Machine-learning estimates, not calculations

## θ-Al2O3, interstitial Fe next to interstitial Fe
ML-predicted HSE06 results
remark: shallow levels aren't counted
+3/+2 charge-state transition energy above the VBM: 1.46 eV

## monoclinic HfO2, nearest-neighbor pair of a Cu interstitial and F replacing an O atom
surrogate HSE06 results
remark: shallow levels aren't counted
position of the +3/+2 level above the VBM: 2.07 eV